Estimates, from a fitted model

# ML-estimated enthalpy of formation from the elements [eV/atom]; ML-estimated bulk modulus [GPa]; ML-estimated highest zone-center phonon frequency [cm^-1]; ML-estimated Young's modulus [GPa]; ML-estimated thermal expansion coefficient [×10⁻⁶ K⁻¹]
Hf0.9Zr2.1N1.29: -1.30 160 542 219 6.7
RbAuI4: -0.63 12 192 14.2 39
Zr3S4: -1.81 90 344 127 10
K2TiBr6: -1.70 15 270 18.9 36
Rb2CeCl6: -2.30 14 282 18.2 29
Li5ReS6: -1.05 34 477 43.0 24
Nb0.762Ga0.8B1.2: -0.52 180 707 320 8
CrH12Br3O6: -1.06 18 3227 24.5 27